* Cs3Ir4Na3S12Y2 (C2/c, #15): ML-HSE06 predicted VBM–CBM gap 2.2 eV
* LiMgO4Pd (Imma, #74): ML-HSE06 predicted VBM–CBM gap 0.0 eV
* Ca3UO6 (P21/c): ML-HSE06 predicted VBM–CBM gap 4.1 eV
* CGe (F-43m, #216): ML-HSE06+D3 predicted VBM–CBM gap 2.5 eV